Task: estimate the ML-r2SCAN result for GeRe2O6 (P42/mnm).
Answer: elastic constant C11 348 GPa